Calculated results with some random noise added

At the approximate HSE06 level, N on O's site next to a vacancy of O in monoclinic HfO2 [P21/c] shows a binding energy (energy released on pairing) for ($\mathrm{N_{O}}$–$\mathrm{V_{O}}$)′ from $\mathrm{N_{O}}$′ + $\mathrm{V_{O}}^{×}$ of -0.26 eV.